These calculated values have been blurred a little, so none is exact.

With the approximate r2SCAN functional, the unrelaxed work of separation for crystalline AlTi on a-ZrO2, interfacial oxygen 2 nm⁻² (remark: a learned potential made the glass) works out to about 2.8 J/m^2.
Within approximate r2SCAN+rVV10, the unrelaxed work of separation W_sep for monolayer α-In2Se3 (tetrahedral In down) on NiSi2(111) comes to about 0.19 J/m^2.
Method: approximate r2SCAN; property: unrelaxed work of separation; structure: Os3Lu on a-HfO2 (remark: a learned potential made the glass); value: 3.59 J/m^2.
For the unrelaxed work of separation for crystalline ZrC on amorphous HfSiO4 with 4.5 O/nm² between them (remark: a learned potential made the glass), the approximate r2SCAN value is about 1.96 J/m^2.
Entry for monolayer Bi2Te3 on Os(0001) (remark: the sheet didn't stay whole): approximate r2SCAN+rVV10 unrelaxed work of separation W_sep = about 1.24 J/m^2.
Note that the approximate r2SCAN unrelaxed work of separation for crystalline OsRu on a-ZrO2 (remark: a learned potential made the glass) is 1.58 J/m^2.
Question: For single-layer Bi2Se3 contacted by Hf(0001) (remark: the sheet didn't stay whole), what is the unrelaxed work of separation W_sep in approximate r2SCAN+rVV10? Answer: about 6.0 J/m^2.
Approximate r2SCAN predicts the unrelaxed work of separation for crystalline ReRu on a-HfO2, interfacial oxygen 2 nm⁻² (remark: a learned potential made the glass) to be 2.5 J/m^2.
